ML-hybrid DFT (HSE06) gives B5 C35 Cs3 Rb2 in No. 1 a predicted band gap of 0.25 eV.
ML-HSE06 + SOC predicts that the GaSb/Sn0.125Si0.875 heterojunction on a (001) InAs0.6875Sb0.3125 substrate (remark: this method failed a lab check) has an electron barrier from the first layer into the second of -0.71 eV.